Machine-learning estimates, not calculations

Compound	Method	Interface separation energy [J/m²]
CsCl-type HoRh (111)/tetragonal Mo3B2 (110)	surrogate r2SCAN+rVV10	4.32
orthorhombic PdP2O6 (010)/rhombohedral LiRhO2 (10-14)	surrogate r2SCAN+rVV10	0.99